Li6Zn3N4 (space group P-3m1) was studied in ML-r²SCAN and HSE06, where its εs equals 14.
the lacunar spinel Mo4GaSe8(111) surface (from the bulk band edges) was studied in ML-r²SCAN, where its IP equals 5.0 eV.
Within ML-r²SCAN, the (100) surface of Be2SnS4 (space group I-4) is found to have an IP of 6.5 eV.
GaAgMg2 (space group P4/mmm) was studied in ML-r²SCAN, where its enthalpy of formation equals -0.2 eV atom⁻¹.
Within ML-r²SCAN+U and HSE06, Mn5O9F (space group P1) is found to have a high-frequency dielectric constant of 5.7.
CoNiNaF6 (space group F-43m) was studied in ML-HSE06, where its estimated Eg equals 3.3 eV.
Tb3AlBr3 (space group I4132) was studied in ML-r²SCAN+rVV10, where its bulk elastic modulus equals 41 GPa.
Within an ML model of the study of a defect (r²SCAN, against HSE06's band edges, with one trapped carrier's self-interaction removed), a Lu dopant on a Pd site (Lu_Pd) in PdMgSm2O6 (space group P2_1/c) (remark: further charges may be stable) is found to have a formation energy of the defect with the Fermi level at mid-gap, under growth conditions that favour it of 1.3 eV.
Within ML-r²SCAN+rVV10, single-layer PbI2 on an In (001) electrode is found to have an unrelaxed work of separation W_sep of 0.2 J/m2.
Within ML-r²SCAN+rVV10, ZrCs2Br4Cl2 (space group I4/mmm) is found to have a hole effective mass mh* of 1.6 mₑ.
ZnPO3 (space group Cmcm) was studied in ML-GW (G0W0 from r²SCAN), where its estimated Eg equals 6.2 eV.
Within ML-r²SCAN, Sr2AlTaO6 (space group I4/m) is found to have a hole effective mass mh* of 1.8 mₑ.